Estimated by a model fitted to DFT

cubic iron(II,III) oxide (100) on a FeB-type titanium monoboride (001) substrate
functional: ML-predicted r²SCAN+rVV10
work of separation (WoS): 4 J m⁻²

trigonal barium zincate (01-12) on a cubic perovskite potassium magnesium hydride (110) substrate
functional: ML-predicted r²SCAN+rVV10
work of separation (WoS): 1.6 J m⁻²

Pnnm FeAs2(010) on P42/ncm AuBr(001)
functional: ML-predicted r²SCAN+rVV10
work of separation (WoS): 0.2 J m⁻²

Ag(111) on PbWO4(001) (scheelite structure)
functional: ML-predicted r²SCAN+rVV10
remark: this method failed a lab check: a work of adhesion's change between two substrates
interfacial cleavage energy: 0.6 J m⁻²

tetragonal diiron boride (211) on an orthorhombic LaRh(010) substrate
functional: ML-predicted r²SCAN+rVV10
work of separation (WoS): 2.5 J m⁻²

orthorhombic nickel germanide (101) on a trigonal dititanium oxide (0001) substrate
functional: ML-predicted r²SCAN+rVV10
work of separation (WoS): 4.4 J m⁻²

Fm-3m LaS(100) on Im-3m V(100)
functional: ML-predicted r²SCAN+rVV10
work of separation (WoS): 2 J m⁻²

P4/nmm Ta2Se(001) on I4/mcm V5Si3(110)
functional: ML-predicted r²SCAN+rVV10
work of separation (WoS): 1.6 J m⁻²

delafossite PtCoO2(01-12) on a tetragonal AlInAs2(001) [zincblende (100)] substrate
functional: ML-predicted r²SCAN+rVV10
remark: this method failed a lab check: work of separation
work of separation (WoS): 1.1 J m⁻²

Fd-3m TiW(110) [bcc (110)] on P42/mnm TiO2(110)
functional: ML-predicted r²SCAN+rVV10
remark: this method failed a lab check: work of separation
work of separation (WoS): 2.9 J m⁻²

cubic iridium(100) on a cubic YIr2(111) substrate
functional: ML-predicted r²SCAN+rVV10
work of separation (WoS): 4.9 J m⁻²

B2 NdHg(110) on a palmierite-type Ba3P2O8(0001) substrate
functional: ML-predicted r²SCAN+rVV10
remark: this method failed a lab check: work of separation
work of separation (WoS): 0.6 J m⁻²

Fm-3m Ag(110) on Cmcm Fe3Al2Si4(021)
functional: ML-predicted r²SCAN+rVV10
work of separation (WoS): 2.1 J m⁻²

cubic Nb3Pt(100) on a monoclinic tantalum oxynitride (100) substrate
functional: ML-predicted r²SCAN+rVV10
remark: this method failed a lab check: work of separation
work of separation (WoS): 3.3 J m⁻²

P4/mmm TiAl(101) on Pmmn Cu3Al(021)
functional: ML-predicted r²SCAN+rVV10
work of separation (WoS): 3.3 J m⁻²

Pnma Ni2Ge(001) on P6/mmm ZrB2(10-11)
functional: ML-predicted r²SCAN+rVV10
work of separation (WoS): 4.1 J m⁻²

tetragonal iron platinum (100) on a D019 trititanium aluminide (10-10) substrate
functional: ML-predicted r²SCAN+rVV10
work of separation (WoS): 5 J m⁻²

rhombohedral Ba3Nb2O8(0001) on a trigonal titanium disulfide (0001) substrate
functional: ML-predicted r²SCAN+rVV10
work of separation (WoS): 0.4 J m⁻²

cubic lanthanum tristannide (100) on an orthorhombic lead bromide (100) substrate
functional: ML-predicted r²SCAN+rVV10
remark: this method failed a lab check: work of separation
work of separation (WoS): 0.8 J m⁻²

hexagonal cobalt(0001) on a palmierite-type strontium orthovanadate (0001) substrate
functional: ML-predicted r²SCAN+rVV10
remark: this method failed a lab check: work of separation
work of separation (WoS): 0.6 J m⁻²

tin selenide (100) [Pnma] on a cubic RbHgF3(110) substrate
functional: ML-predicted r²SCAN+rVV10
work of separation (WoS): 0.6 J m⁻²

orthorhombic silver selenate (001) on a rhombohedral RbTmO2(0001) substrate
functional: ML-predicted r²SCAN+rVV10
work of separation (WoS): 0.5 J m⁻²

Co(0001) on TiSi(110) (FeB structure)
functional: ML-predicted r²SCAN+rVV10
remark: this method has passed no lab check, and failed one on pairs that react
interfacial cleavage energy: 3.5 J m⁻²

Pb(111) on HfO2(−111) (baddeleyite structure)
functional: ML-predicted r²SCAN+rVV10
remark: this method failed a lab check: a work of adhesion's change between two substrates
interfacial cleavage energy: 0.5 J m⁻²